LiGeSe2 (space group #2), (10-2)-oriented surface | ML-r2SCAN | ionization energy: 5.40 eV
AuAsS3 (space group P21/c) | ML-r²SCAN+rVV10 | hole mass: 1.19 m_e
triclinic NiV2O6 | ML-r2SCAN | estimated band gap: 1.64 eV
Sr2Pd3Ag (space group R-3m), (11-20) surface | ML-RPBE | adsorption energy of O by RPBE: -0.40 eV